formula & symmetry & case & functional & remark & result \\
\hline
nitrogen in nickel at 800 K & - & - & ML-r2SCAN & - & free energy of solute segregation to grain boundaries -0.81 eV \\
Se$_{11}$Te$_{89}$ glass & - & - & ML-r2SCAN+rVV10 & a learned potential made the glass & density ρ 5.66 g/cm³ \\
tetragonal RhTa$_{2}$Zn & P4/mmm & - & ML-r2SCAN & - & E$_{f}$ -0.26 eV per atom \\
Ir(111) on top of KTaO$_{3}$(110) & - & - & ML-r2SCAN+rVV10 with HSE06 band edges & - & Schottky barrier to the conduction band 0.14 eV \\
rhombohedral PdPt$_{3}$ & R-3m & - & ML-r2SCAN & - & E$_{f}$ -0.01 eV per atom \\
Bi$_{2}$Te$_{3}$(0001) (R-3m) contacted by NbIr(101) (P4/mmm) & - & - & ML-r2SCAN+rVV10 with HSE06 band edges & this method failed a lab check & Schottky barrier to the conduction band -0.66 eV \\
cubic Al$_{2}$GeNiO$_{6}$ & F-43m & - & ML-r2SCAN & - & E$_{f}$ -2.38 eV per atom \\
orthorhombic Ag$_{2}$CaSe$_{4}$Sn & I222 & - & ML-r2SCAN+rVV10 & - & predicted band gap 0.20 eV \\
monoclinic S$_{7}$Si$_{2}$Y$_{2}$ & P2$_{1}$/c & - & ML-r2SCAN & - & orientation-averaged linear expansion coefficient α(300 K) 7.0 10⁻⁶/K \\
CoS & P63mc & - & ML-r2SCAN+rVV10, with HSE06's ε∞ & - & static dielectric constant κ 9.4 \\
tetragonal Ag$_{4}$AsIn$_{12}$S$_{7}$Sb$_{7}$Se & P-4m2 & - & ML-r2SCAN+rVV10 & - & predicted band gap 0.00 eV \\
Ge/In0.0625Al0.9375P on GaAs(110) & - & - & ML-HSE06+SOC & this method failed a lab check & CBO (In$_{0.0625}$Al$_{0.9375}$P relative to Ge) -0.19 eV \\
amorphous SiO2/HfO2 with an oxide layer of 75% Al and 25% Tc & - & - & ML-r2SCAN & a learned potential made the glass; this method failed a lab check; the HfO2 is largely crystalline & threshold-voltage change (ΔV$_{TH}$) 0.041 V \\
cubic NRh$_{3}$Tb & Pm-3m & - & ML-r2SCAN & - & elastic shear modulus 75 GPa \\
Cs8AuIn8Ga3 & R-3c & - & ML-HSE06 & - & optical permittivity ε$_{opt}$ 8.8 \\
monoclinic AcAlO$_{3}$ & C2/c & - & ML-r2SCAN & - & E$_{f}$ -3.56 eV per atom \\
rhombohedral selenium & R-3m & dilute Ge impurity & ML-r2SCAN+rVV10 & - & solution energy referenced to the solute's elemental chemical potential -0.36 eV \\
trigonal Bi$_{2}$CaMg$_{2}$ & P-3m1 & point defect Te$_{\mathrm{Bi}}$ & ML-HSE06 & further charges may be stable & (+/0) defect level above the top of the valence band 1.07 eV \\
rhombohedral B$_{4}$ScZr & R3 & - & ML-r2SCAN & - & incompressibility 216 GPa \\
CsPbF$_{3}$(110) (Pm-3m) on top of CdSe(10-10) (P6$_{3}$mc) & - & - & ML-r2SCAN+rVV10 & this method failed a lab check & work of separation 0.48 J/m² \\
tetragonal B$_{4}$SnTa$_{4}$ & P-4m2 & (100)-oriented surface & ML-RPBE & - & H adsorption energy (RPBE) -0.75 eV \\
BeO(0001)A (P6$_{3}$mc) contacted by NiAl(110) (Pm-3m) & - & - & ML-r2SCAN+rVV10 with HSE06 band edges & this method failed a lab check & Schottky barrier to the conduction band 4.78 eV \\
ZrO2 & Pca21 & C on O's site & ML-HSE06 & further charges may be stable & (0/-) defect level above the top of the valence band 3.15 eV \\
rhombohedral B$_{6}$Ba$_{7}$O$_{18}$Si & R-3 & - & ML-r2SCAN & - & static dielectric constant κ 11.4 \\